# Output of a DFT surrogate (not first-principles results)

Q: What does ML-r²SCAN give for the (210) surface of AcBO3 [Pnma]?
A: The γ_surf is 0.80 J/m².

Q: What does ML-r²SCAN give for orthorhombic S20 Sc7 Sn4 Tb1 [Imm2] (remark: 4f levels left out)?
A: The estimated band-gap energy is 1.39 eV.

Q: What does ML-HSE give for NiTi3Sb2(AgO4)6 [R3]?
A: The estimated band-gap energy is 0.96 eV.

Q: What does ML-r2SCAN+U give for the (110) surface of Rb2Mg3O4 [C2/c] (from the bulk band edges)?
A: The ionization potential (IP) is 3.19 eV.